Properties predicted by machine learning for materials that may not exist (not simulated directly).

According to ML-hybrid DFT (HSE06), a substitutional Tb impurity at the Ba site (TbBa) in BaHf(PO₄)₂ (C2/m, no. 12) (remark: further charges may be stable; 4f levels left out) has a transition level ε(0/−) measured from the VBM of 6.10 eV.
At the ML-r2SCAN with HSE06 band edges level, an I antisite on the O site (IO) in Y₃O₄I (Cmcm, no. 63) (remark: further charges may be stable) shows a transition level ε(0/−) measured from the VBM of 4.61 eV.
At the ML-r2SCAN with HSE06 band edges level, a substitutional Al impurity at the Si site (AlSi) in Ag₂CdSiSe₂S₂ (C2, no. 5) (remark: further charges may be stable) shows a transition level ε(0/−) measured from the VBM of 0.14 eV.
At the ML-r2SCAN with HSE06 band edges level, C on P's site in Ca2GaPO6 (Fm-3m) (remark: further charges may be stable) shows a transition level ε(0/−) measured from the VBM of 1.35 eV.